Ta4Nb2W3 [I4/mmm], (110) surface by ML-r2SCAN meta-GGA → vacuum work function 4.78 eV
P3221 CaIr2P2(10-10) on Pm-3m RbAu(110) by ML-r2SCAN+rVV10 with HSE06 band edges → valence band discontinuity ΔEv (positive if higher in CaIr2P2) 0.38 eV
MoBiSnLaO8 [C2/c, no. 15] by ML-r2SCAN meta-GGA → elastic shear modulus 42.5 GPa
F-43m AlSb(110) on I-42d SiO2(100) by ML-r2SCAN+rVV10 (remark: this method failed a lab check) → ideal work of separation (W_sep) 1.72 J/m2
C4H8Cl2O2B [P21/c, no. 14] by ML-r2SCAN+rVV10 → electron effective mass m* 5.8 m0
Li4Sn3B3O12I [P-43n] by ML-HSE06 hybrid DFT → predicted band-gap energy 4.30 eV
PuB2C [R-3m, no. 166] by ML-r2SCAN, quasi-harmonic to first order → mean linear thermal expansion coefficient at 300 K from r2SCAN 6.1 ppm/K
Mn [P63/mmc], dilute Fe solute by ML-r2SCAN meta-GGA → enthalpy of dissolution of the solute from its elemental form -0.03 eV
amorphous Sb45As18Si9Ge28 by ML-r2SCAN+rVV10 (remark: a learned potential made the glass) → density ρ 5.48 g/cm³
amorphous Si67Bi20Ti13 oxide by ML-r2SCAN meta-GGA (remark: a learned potential made the glass) → static relative permittivity 7.50
WC (10-10) deposited on AlTaO4 (010) by ML-r2SCAN+rVV10 with HSE06 band edges (remark: this method failed a lab check) → electron injection barrier 2.30 eV
Ga5P3Se3 [Pmm2], Mo on Ga's site by ML-HSE06 hybrid DFT (remark: further charges may be stable) → E(0/-) - E_VBM 1.18 eV